Machine-learning estimates, not calculations

* hexagonal Pm(0001)/corundum-type Cr$_2$O$_3$(01$\bar{1}$2) interface: ML-estimated r²SCAN+rVV10 (remark: this method failed a lab check: work of separation) work of separation 2.35 J/m²
* cubic ZrB$_{12}$(100)/orthorhombic antiperovskite Ba$_3$GeO(010) interface: ML-estimated r²SCAN+rVV10 (remark: this method failed a lab check: work of separation) work of separation 1.76 J/m²
* C2/m Nb2Se(100) on Fm-3m LaBi(100): ML-estimated r²SCAN+rVV10 work of separation 1.16 J/m²
* cubic LaH$_2$(110)/rhombohedral KErS$_2$(0001) interface: ML-estimated r²SCAN+rVV10 (remark: this method failed a lab check: work of separation) work of separation 0.56 J/m²